Surrogate-model predictions for possibly hypothetical materials:

1. Ca3Ti2O7 (I4/mmm, #139): ML-r2SCAN ε(0) 146
2. Cu6TaVSe8 (P-4m2, #115): ML-r2SCAN and r2SCAN+rVV10 ε(0) 7.4